These notes report only estimates from a machine-learned model of what the named methods would give, not calculations or measurements. Some random noise has been added.

In ML-estimated r2SCAN+rVV10, the relaxed work of separation (impurity left on the energetically preferred surface) associated with NiAl(110) on LaAlO₃(101̄0) with 8.6e14 atoms/cm² of Cl trapped beneath the film (remark: this method failed a lab check: a work of adhesion's change between two substrates) is 0.36 J/m2.
Q: What is the ML-estimated DFT-r2SCAN work of separation after relaxation for Sn(100) deposited over Ti at 1.17 monolayer coverage on TaC(001) (remark: not checked against measurements)? A: 2.77 J/m2.
In this work, the relaxed work of separation (cost per unit area of detaching the film, with the impurity on the more favourable face) for the Ag(111)-on-Sr-terminated SrHfO₃(010) interface carrying 4.0 atoms/nm² of C (remark: this method failed a lab check: a work of adhesion's change between two substrates) at the ML-estimated r2SCAN+rVV10 level is about 1.4 J/m2.
The entry for Nb(110) on TiO2-terminated BaTiO₃(001) with N at 7.4 atoms per nm² between them (remark: not checked against measurements) records the ML-estimated DFT-r2SCAN relaxed work of separation as 1.97 J/m2.
The relaxed work of separation (cost per unit area of detaching the film, with the impurity on the more favourable face) for Re(0001) on YVO₄(100) with 5.6 Si atoms per square nanometre between them (remark: this method failed a lab check: a work of adhesion's change between two substrates), according to ML-estimated r2SCAN+rVV10, is about 0.7 J/m2.
Estimated work of separation (relaxed separated slabs minus the joined interface, per unit area, with the impurity on its preferred side) for RuAl(110) in contact with baddeleyite-structured ZrO₂(111) across an interface containing Mg at an areal density of 10.1 nm^-2 (remark: this method failed a lab check: a work of adhesion's change between two substrates) (ML-estimated r2SCAN+rVV10): 1.6 J/m2.
Here the relaxed separation work (lower of the values for leaving the impurity on the film or on the substrate) for a film of In(101) on Ta-terminated TaB₂(0001) with F at a coverage of 1.25 ML at the interface (remark: this method has passed no lab check, and failed one on pairs that react) is given by ML-estimated r2SCAN+rVV10 as 0.7 J/m2.
Property: relaxed work of separation (impurity left on the energetically preferred surface); system: the Au(001)/C-terminated WC(0001) stack with 0.55 ML of H between the layers (remark: not checked against measurements); ML-estimated DFT-r2SCAN value: 1.21 J/m2.
Modelling B-terminated ScB₂(112̄1) covered first with H at 2.9 atoms per nm² and then with Sn(100) (remark: this method has passed no lab check, and failed one on pairs that react) with ML-estimated r2SCAN+rVV10, one finds that the relaxed adhesion energy (work per area to split the interface, minimized over which surface keeps the impurity) is about 1.5 J/m2.
If you need the impurity-modified work of separation for the CuZn(110)/ZrN(001) boundary decorated with C at an areal density of 9.5 nm^-2 (remark: not checked against measurements), ML-estimated DFT-r2SCAN gives about 1.0 J/m2.
Estimated work of separation (relaxed separated slabs minus the joined interface, per unit area, with the impurity on its preferred side) for the TiAl(101)/AlF₃(011̄2) stack with 7.6e14 atoms/cm² of F between the layers (remark: this method failed a lab check: a work of adhesion's change between two substrates) (ML-estimated r2SCAN+rVV10): 0.8 J/m2.
Q: What is the ML-estimated r2SCAN+rVV10 relaxed work of adhesion for rutile-structured SiO₂(100) covered first with F at a dose of 1.3e15 cm^-2 and then with Mo(110) (remark: this method failed a lab check: a work of adhesion's change between two substrates)? A: 0.4 J/m2.
Turning to the Ta(110)-on-tetragonal zirconia-structured ZrO₂(101) interface carrying 2.9e14 Zr atoms per square centimetre (remark: not checked against measurements), the ML-estimated DFT-r2SCAN work of adhesion (energy per area to part the interface into relaxed surfaces, leaving the impurity where the energy is lower) amounts to about 0.9 J/m2.
For a system consisting of the Ir(111)/Sr-terminated SrHfO₃(010) boundary decorated with O at 9.0 atoms per nm² (remark: this method failed a lab check: a work of adhesion's change between two substrates), the ML-estimated r2SCAN+rVV10 separation energy per unit area (after relaxation, impurity kept on the side that minimizes the energy) is about 0.91 J/m2.
For a system consisting of Ir(001) on LaAlO₃(112̄0) with a sheet density of 2.5e14 F atoms per cm² between them (remark: this method failed a lab check: a work of adhesion's change between two substrates), the ML-estimated r2SCAN+rVV10 relaxed work of separation (impurity left on the energetically preferred surface) is 2.0 J/m2.
If ML-estimated DFT-r2SCAN is used for the interface between Ti(0001) and CaF₂(111) containing 6.7e14 atoms/cm² of C (remark: not checked against measurements), the resulting interfacial work of separation (both surfaces relaxed, impurity retained by the one that binds it more strongly) is 1.0 J/m2.
Note on Mo₅Si₃(101) covered first with O impurities at 2.9e14 cm⁻² and then with NiAl(110) (remark: this method has passed no lab check, and failed one on pairs that react): impurity-modified work of separation with ML-estimated r2SCAN+rVV10 is 2.5 J/m2.
For the relaxed work of separation (cost per unit area of detaching the film, with the impurity on the more favourable face) of the Pb(111)/MgF₂(110) boundary decorated with Mn at a coverage of 0.43 ML (remark: this method failed a lab check: a work of adhesion's change between two substrates), ML-estimated r2SCAN+rVV10 yields 0.3 J/m2.
